Rough figures, taken from calculations and perturbed at random

Diffusion of Ti-site Sc via Ti vacancies in anatase TiO2 (q = -5) was studied in approximate r2SCAN meta-GGA (remark: The guest and the vacancy have formal charges of one sign, so they may repel, and be kept together only by the definition), where its migration barrier in the (1 0 -1) plane equals 2.4 eV.
Cl diffusing interstitially in wurtzite GaN (q = -1) was studied in approximate HSE06 hybrid DFT, where its migration barrier in the (0 0 1) plane equals 1.11 eV.